ScVSi$_2$ (P4/mmm) by ML-r2SCAN meta-GGA → density of states at the Fermi level 0.434 per eV per atom
ZrSiSe (P4/nmm) by ML-r2SCAN meta-GGA → density of states at the Fermi level 0.136 per eV per atom
SiGeSe$_4$ (Cmmm) by ML-DFT-LDA → density of states at the Fermi level 0.258 per eV per atom
La$_2$SnSb$_2$P$_2$O (P4/nmm) by ML-r2SCAN+rVV10 → density of states at the Fermi level 0.253 per eV per atom